Machine-learning estimates, not calculations

When Si substituting for N and the Sb-on-Si substitution side by side in β-Si3N4 (space group P63/m) is calculated with surrogate HSE06, the binding energy associated with Sb_Si(-1) + Si_N(-1) → Sb_Si–Si_N(-2) is 1.86 eV. We ran ML-estimated HSE06 on Se on the O sublattice with one Nb atom in place of a host Mg atom as its nearest neighbour in periclase (MgO) and found that its complex binding energy for total charge 0 is 0.56 eV. When the nearest-neighbour pair of Mo substituting for Ga and one Mg atom in place of a host Ga atom in β-Ga2O3 is calculated with surrogate HSE06, the binding energy for E_F pinned at the host's own trapped hole's level is 0.55 eV. When P on Sc's site next to P on Sc's site in cubic Sc2O3 (space group Ia-3) is calculated with ML-predicted HSE06, the stabilization energy of the pair in P_Sc(-2) + P_Sc(0) → P_Sc–P_Sc(-2) is 2.16 eV.